These notes report only estimates from a machine-learned model of what the named methods would give, not calculations or measurements. Some random noise has been added.

For interstitial Pd at the buried interface of V3Si-covered SiGe(110) (remark: an idealized interface), the segregation energy (dopant energy at the best interface site minus that inside the semiconductor) expected from ML-r2SCAN is -1.44 eV.
Evaluating the neutral-pair binding energy (positive when the pair is more stable than its separate neutral parts) for a vacancy left by a missing Mo atom adjacent to an extra Cr atom on the monolayer in monolayer MoTe2 with ML-HSE06 gives 3.51 eV.
In this work, the segregation energy per atom (most stable interface position minus a position inside the semiconductor) for an extra Al atom between lattice sites at the interface that Si(001) forms with YRh (remark: an idealized interface) at the ML-r2SCAN level is about -3.1 eV.
Method: ML-r2SCAN+rVV10; property: relaxed film-substrate work of separation; structure: the Al3Sc(111)/ZrC(001) (rock salt structure) interface after the addition of 6.0 atoms of Cl per square nanometre (remark: this method has passed no lab check, and failed one on pairs that react); value: 0.6 J/m2.
In this work, the pair stabilization energy (energy saved by combining two neutral defects into a neutral complex) for a single Mg atom replacing Hf next to an extra S atom between lattice sites in monoclinic HfO2 at the ML-HSE06 level is 2.78 eV.
ML-HSE06 puts the binding energy (energy released when two neutral defects form a neutral pair) for the first-neighbour pair formed by an adsorbed C atom and Sb at a site normally held by S in monolayer WS2 at 0.1 eV.
System: the first-neighbour pair formed by an interstitial Zr atom and the V_Si defect in SiGe, ordered as zinc blende (the real alloy is random); functional: ML-HSE06; defect-pair binding energy (all species neutral, positive for attraction): about 2.52 eV.
Evaluating the binding energy (drop in energy from two distant neutral defects to one neutral pair) for Ag on the Ge sublattice next to Mn occupying one Si site in SiGe (F-43m) with ML-HSE06 gives 0.3 eV.
With the ML-HSE06 functional, the stepwise interstitial binding energy for the complex formed when an interstitial Pd atom joins a vacancy decorated with two S on adjacent substitutional sites in germanium (remark: all defects neutral) works out to about 2.6 eV.
In the case of the Sr-on-Si substitution and substitutional Bi on the Si site side by side in Si, the complex binding energy (sum of the two neutral formation energies minus that of the neutral pair) from ML-HSE06 is 1.95 eV.
Our ML-r2SCAN estimate of the interfacial dopant segregation energy for Zn occupying one Ge site at the Mo3Ge (A15)/Ge(110) interface (remark: an idealized interface) is -1.1 eV.
Here the defect-defect binding energy for the 1NN complex of a single Ni interstitial with an extra F atom between lattice sites in TiO2 (I41/amd) (remark: all defects neutral) is given by ML-HSE06 as 3.1 eV.
